# Approximate values from a learned model for materials that may not exist

SrCeCu2Sn2N2 (P4mm, #99) by ML-PBEsol => Young's modulus 115 GPa
GdTe2 (Immm) by ML-r2SCAN+D4 => Young's modulus 63 GPa
Cd4Sn3GeSb8 (P-3, #147) by ML-r²SCAN => Young's modulus 47 GPa
MnMo2S4 (C2/m, #12) by ML-r²SCAN => Young's modulus 129 GPa
Cs2HMn(CS)6 (P21/c) by ML-r²SCAN => Young's modulus 15 GPa
La6Ge2Te3Se (C2/m) by ML-r²SCAN => Young's modulus 85 GPa
La3Mn6Al2In6Rh3 (P31m, #157) by ML-PBEsol => Young's modulus 107 GPa
Al12SnGe3 (P-3, #147) by ML-r²SCAN => Young's modulus 68 GPa
In2CuBiO5 (Pna21) by ML-r²SCAN => Young's modulus 104 GPa
Ca4Ni3O8(O2)2 (P-1, #2) by ML-r2SCAN+U => Young's modulus 127 GPa
NaGeSb (P3m1, #156) by ML-r2SCAN+rVV10 => Young's modulus 49 GPa
BaCoOS (P63mc, #186) by ML-r²SCAN => Young's modulus 75 GPa